Surrogate-model predictions

hexagonal GaN, Ba_Ga-Y_Ga pair | ML-estimated HSE06 (remark: shallow levels aren't counted) | transition level above valence band (+1/0) 0.64 eV
o-HfO2 in Pca21, nearest-neighbour pair of the Hf monovacancy and W occupying one Hf site | ML-estimated HSE06 (remark: shallow levels aren't counted) | transition level above valence band (0/-2) 1.54 eV